Machine-learning estimates, not calculations

## o-HfO2 (Pca2_1, orthorhombic), interstitial hydrogen atom next to a phosphorus-on-oxygen substitution
ML-HSE06 hybrid DFT results
binding energy (positive if they attract) (between neutral defects): 3.94 eV

## 4H-SiC (P63mc), C on Si's site next to interstitial vanadium (V, which isn't a vacancy)
ML-predicted HSE06 hybrid DFT results
binding energy (positive if they attract) (C_Si(0) + vanadium_i(+3) → C_Si–vanadium_i(+3)): 2 eV